Estimated by a model fitted to DFT

ML-predicted r2SCAN+rVV10 run on F-43m GaP(110) on P21/c LaTaO4(001) finished: work of interfacial separation = 0.85 J/m²
ML-predicted r2SCAN+rVV10 run on hexagonal WN(10-10)/tetragonal TaO2(100) finished: work of interfacial separation = 1.99 J/m²
ML-predicted r2SCAN+rVV10 run on tetragonal ZrAl3(001)/C15 HfMo2(100) finished: work of interfacial separation = 3.89 J/m²
ML-predicted r2SCAN+rVV10 run on cubic CdTe(111)A/hexagonal PbI2(0001) finished: work of interfacial separation = 0.23 J/m²
ML-predicted r2SCAN+rVV10 run on tetragonal W2B(001)/tetragonal TiGa3(001) finished: work of interfacial separation = 5.39 J/m²
ML-predicted r2SCAN+rVV10 run on Im-3m Ta(100) on F-43m BAs(100) (remark: this method failed a lab check: work of separation) finished: work of interfacial separation = 4.55 J/m²
ML-predicted r2SCAN+rVV10 run on fcc Ni(100)/hexagonal Hf5Si3(10-10) finished: work of interfacial separation = 4.86 J/m²
ML-predicted r2SCAN+rVV10 run on orthorhombic W2C(101)/cubic K2PtCl6(111) (remark: this method failed a lab check: work of separation) finished: work of interfacial separation = 1.78 J/m²
ML-predicted r2SCAN+rVV10 run on CuAu(101) in contact with Pb-terminated PbTiO3(100) (remark: this method failed a lab check: a work of adhesion's change between two substrates) finished: work of separation (WoS) = 0.73 J/m²
ML-predicted r2SCAN+rVV10 run on orthorhombic YGe(001)/D022 NbGa3(001) finished: work of interfacial separation = 2.13 J/m²
ML-predicted r2SCAN+rVV10 run on tetragonal PdHg(110)/rhombohedral LiCoO2(10-14) (remark: this method failed a lab check: work of separation) finished: work of interfacial separation = 0.93 J/m²
ML-predicted r2SCAN+rVV10 run on Ca(001) in contact with tetragonal zirconia-type ZrO2(101) (remark: this method failed a lab check: a work of adhesion's change between two substrates) finished: work of separation (WoS) = 1.22 J/m²
ML-predicted r2SCAN+rVV10 run on bcc K(111)/tetragonal W2B(101) finished: work of interfacial separation = 1.23 J/m²
ML-predicted r2SCAN+rVV10 run on fcc Ag(110)/monoclinic NbSb2(20-1) finished: work of interfacial separation = 1.59 J/m²
ML-predicted r2SCAN+rVV10 run on Sr(001) in contact with Si-terminated W5Si3(110) (remark: this method has passed no lab check, and failed one on pairs that react) finished: work of separation (WoS) = 1.69 J/m²
ML-predicted r2SCAN+rVV10 run on hexagonal Mg(10-11)/rhombohedral CuFeO2(01-12) (remark: this method failed a lab check: work of separation) finished: work of interfacial separation = 1.45 J/m²